A fitted model's guesses for materials that may not exist:

Al₂O₃(0001) [R-3c] covered by CuBS₂(110) [I-42d]
functional: ML-r2SCAN+rVV10
remark: this method failed a lab check
work of separation: 0.5 J/m²

cubic NbRh₄Zn [F-43m, No. 216]
functional: ML-r2SCAN
plasma frequency: 4.4 eV

orthorhombic Sc₅ZrIr₆ [Immm, No. 71]
functional: ML-r2SCAN
estimated band gap: 0.0 eV

YSb on Si(110)
functional: ML-r2SCAN with HSE06 band edges
remark: this method failed a lab check
electron barrier: 0.6 eV

monoclinic LuTi₃₃H₃C₃₃ (20-1) [Cm, No. 8]
functional: ML-r2SCAN
adsorption energy of CH3 by r2SCAN: 0.1 eV

monolayer ZrSe2 on Ca2N
functional: ML-r2SCAN+rVV10 with HSE06 band edges
remark: this method failed a lab check
electron barrier: 0.1 eV

monolayer WS2 on AuIn2(111)
functional: ML-r2SCAN+rVV10
unrelaxed work of separation: 0.4 J/m²

AlGaN (Al fraction 0.125)/Mg₀.₂₅Cd₀.₀₆₂₅Zn₀.₆₈₇₅O interface (substrate: AlN(0001))
functional: ML-HSE06 + spin-orbit coupling
remark: this method failed a lab check
electron barrier from the first layer into the second: -0.4 eV

triclinic C₁₆H₂₈N₁₀O₁₀Mg [P-1, No. 2]
functional: ML-r2SCAN+rVV10
mean electron effective mass: 10 m_e

monoclinic Zn₃CrRu₃F₂₃ [P2₁, No. 4], 300 K
functional: ML-r2SCAN+U
isotopically pure lattice thermal conductivity: 1.6 W/(m K)

monoclinic Ba₂Mg₃HgTe₆ [P2/m, No. 10], Nb at the Mg position
functional: ML-HSE06
remark: further charges may be stable
transition level above valence band (+1/0): 0.8 eV

monoclinic Ba₂Sr₃Ca [C2/c, No. 15]
functional: ML-r2SCAN
bulk modulus: 11 GPa

tetragonal Pt₈Cu₂In [I4/mmm, No. 139]
functional: ML-r2SCAN
estimated band gap: 0.0 eV

UW23N48 [C222]
functional: ML-DD-r2SCANH with spin-orbit coupling
estimated band gap: 1.1 eV

CrSiBH glass (atomic ratio Cr:Si:B:H = 10:32:22:36, 2.219 g/cm3)
functional: ML-r2SCAN+rVV10
remark: a learned potential made the glass
Young's modulus: 119 GPa

ZnGaAsS [R3m]
functional: ML-r2SCAN
remark: without LO-TO splitting
highest zone-center phonon frequency: 322 cm-1